Estimates, from a fitted model

Columns: ML-estimated volume per atom V₀ [Å^3]; ML-estimated formation enthalpy [eV per atom]; ML-estimated hardness [GPa]; ML-estimated compression modulus [GPa]
NaBi3N2O10 = 14.00 -0.95 1.87 51
CdSb3 = 30.0 -0.03 1.75 38.2
AsFeP2HFO7 = 12.33 -1.98 4.31 46.1
LaSr0.7Al3Ca0.3O7 = 13.23 -3.55 8.2 116
Y5Ge1.22Sb1.78 (space group P6_3/mcm, hexagonal) = 26.5 -1.06 4.59 67
MgIn2Sn2 = 26.4 -0.09 1.02 41.4
Re3N6O6F11 = 15.09 -1.32 1.34 12.7
Ag4Yb2As3 = 20.1 -0.57 2.36 76
TbAgC2O6 (space group C2/c, monoclinic) = 12.04 -2.00 3.08 83
Si4P2.65 = 18.95 -0.21 7.9 59
Nd0.9Dy0.1BPt2 = 16.53 -0.91 6.4 159
FeLi2KO3 = 12.28 -1.94 3.31 64
K3TlCr2Cl12 = 26.8 -1.59 1.00 14.9
Hg3FeF9(H2O) = 12.73 -1.75 1.81 61
TiCa4As4 = 25.4 -1.21 4.16 49.2
K5P3H13O12F9 = 11.86 -2.01 1.01 23.9
Au2Zr (space group P4/mmm, tetragonal) = 18.29 -0.61 2.49 155
Ag4Fe12Na2Ge3O24 = 11.77 -1.55 6.8 138
Ti0.3CdSn0.7O3 = 12.07 -1.95 7.2 168
V7Pb = 14.62 -0.04 4.97 156
MgCo4Cu2C16O17 = 15.83 -0.80 4.68 35.2
Al5Rh9O5 = 11.86 -1.41 8.1 221
RbI3Ni = 35.3 -0.86 0.87 15.7
PrBaB5O10 = 11.54 -3.02 7.7 75